Surrogate-model predictions

Fd-3m LuIr2(100) on Pm-3m ErMg(100) / surrogate r2SCAN+rVV10 / separation work: 4.21 J/m²
Mo(110) [Im-3m] grown on BaAg$_{2}$(112) [Imma] / surrogate r2SCAN+rVV10 / separation work: 2.26 J/m²
TiRu(110) [Pm-3m] grown on CaTi$_{2}$O$_{4}$(021) [Cmcm] / surrogate r2SCAN+rVV10 / separation work: 3.68 J/m²
ZrRu(100) [Pm-3m] grown on Ta(110) [Im-3m] / surrogate r2SCAN+rVV10 / separation work: 5.37 J/m²
Fm-3m InTe(111) on C2/m Gd3BiO3(001) / surrogate r2SCAN+rVV10 (remark: this method failed a lab check: work of separation) / separation work: 0.73 J/m²
Fm-3m Cu(111) on Pm-3m CsPbF3(110) / surrogate r2SCAN+rVV10 (remark: this method failed a lab check: work of separation) / separation work: 0.56 J/m²
FeAl$_{3}$Si$_{2}$(100) [Pbcn] grown on YNiSb(110) [F-43m] / surrogate r2SCAN+rVV10 (remark: this method failed a lab check: work of separation) / separation work: 2.2 J/m²
Ca(001) on HfSi(210) (FeB structure) / surrogate r2SCAN+rVV10 (remark: this method has passed no lab check, and failed one on pairs that react) / ideal work of separation (W$_{sep}$): 1.74 J/m²